Surrogate-model predictions

CsPbCl3(110) (Pm-3m) with a Zr3Te(110) (I-4) overlayer | ML-predicted r2SCAN+rVV10 (remark: this method failed a lab check: work of separation) | separation work 1.73 J m-2
Ni(111)/HfO2(001) (tetragonal zirconia type) stack | ML-predicted r2SCAN+rVV10 (remark: this method failed a lab check: a work of adhesion's change between two substrates) | ideal work of separation (W_sep) 1.37 J m-2
ZnSe(110) (F-43m) with a HoRh(100) (Pm-3m) overlayer | ML-predicted r2SCAN+rVV10 (remark: this method failed a lab check: work of separation) | separation work 2.08 J m-2
Ta(100) (Im-3m) with an YZn(100) (Pm-3m) overlayer | ML-predicted r2SCAN+rVV10 | separation work 3.49 J m-2